orthorhombic LiC (101) on a rhombohedral RbYS2 (10-14) substrate was studied in ML-r²SCAN+rVV10 (remark: this method failed a lab check), where its interfacial work of separation equals 0.54 J m-2.
Within ML-r²SCAN+rVV10, the molybdenum telluride Mo5Te8 (No. 12) is found to have a ΔHf of -0.21 eV/atom.
the interface of GaAs1−xSbx (x = 0.625) with ZnxCd1−xSe (x = 0.5625), strained to InP (001) was studied in ML-HSE06 with spin–orbit coupling (remark: this method failed a lab check), where its valence band lineup (first layer measured from the second layer) equals 1.37 eV.
Sc2BAs3O12 (No. 176) was studied in ML-r²SCAN, where its shear modulus equals 33.9 GPa.